A fitted model's guesses for possibly hypothetical materials:

When Rh9Fe intermetallic (P2_1/m) is calculated with ML-DFT (PBEsol), the E_form is -0.01 eV atom⁻¹.
When PbTiO3/YScO3 on KTa0.25Sb0.75O3(001) is calculated with an ML model of a dielectric-dependent hybrid + SOC (remark: this method failed a lab check), the band offset VBM(first layer) − VBM(second layer) is 1.11 eV.
We ran ML-r2SCAN+rVV10 on the CaMgP2Se6 bilayer (remark: this method failed a lab check) and found that its W_sep is 0.222 J/m2.
When Ag6Cd3As4Se9S3 (R3) (temperature: 300) is calculated with ML-r2SCAN meta-GGA, the average lattice thermal conductivity κL at 300 K without isotope scattering (Boltzmann transport equation, r2SCAN) is 0.321 W/(m K).